# Values estimated by a neural network for known or invented materials

cubic Hf6Ge2C in Fm-3m, No. 225 by ML-r2SCAN -> interband imaginary permittivity ε″ at 1 eV 32.7
trigonal Sr6Pd2Ag in P-31m, No. 162 by ML-r2SCAN -> smallest intraband plasma frequency 2.29 eV
rhombohedral Y2BiC in R-3m, No. 166 by ML-r2SCAN -> cohesive energy 5.32 eV atom⁻¹
monoclinic BaNi2Si2 in C2/m, No. 12 by ML-r2SCAN -> plasma frequency along the direction where it is highest 3.85 eV
tetragonal CrGeMoO6 in P42nm, No. 102 by ML-r2SCAN+U -> Young's modulus 346 GPa
monoclinic Mg2Y2Ge3 in C2/m, No. 12 by ML-r2SCAN -> dielectric loss factor ε″ at 633 nm wavelength 17.3
orthorhombic NdMn(AsO4)2 in Amm2, No. 38 by ML-r2SCAN+U shifted to the HSE06 gap -> refractive index in the long-wavelength limit 1.88
Pb3BiO5 in Cm by ML-r2SCAN+U -> predicted direct gap E_g^dir 1.49 eV